Estimates for ideal, clean interfaces

| crystal | theory | work of separation [J/m²] |
|---|---|---|
| PtAl(111) [P2$_1$3] grown on PtTe$_2$(0001) [P$\bar{3}$m1] | surrogate r2SCAN+rVV10 | 1.7 |